Surrogate-model predictions

When a Se–H defect pair (Se_{O}–H_{i}) in sinoite (Si2N2O) is calculated with ML-estimated DFT-HSE06, the pair binding energy (neutral pair from neutral constituents, > 0 is attractive) is 0.32 eV.
When a Li–Mn defect pair (Li_{i}–Mn_{i}) in m-HfO2 is calculated with estimated DFT-HSE06, the pair binding energy ((Li_{i}–Mn_{i})^+4 formed from Li_{i}^+1 + Mn_{i}^+3, > 0 is attractive) is -0.39 eV.